| Crystal | Space group | System | Theory | Remark | Result |
|---|---|---|---|---|---|
| ordered Sc0.125Ga0.875N | Cm | interstitial Zn (Zn_i) | an ML model of the study of a defect (r²SCAN, against HSE06's band edges) | further charges may be stable | defect's formation energy in mid-gap, under the growth that favours it 3.3 eV |
| a-Ge0.26Sb0.13Te0.61 | - | - | ML-r²SCAN+D3 | a learned potential made the glass | formation energy 0.0 eV/atom |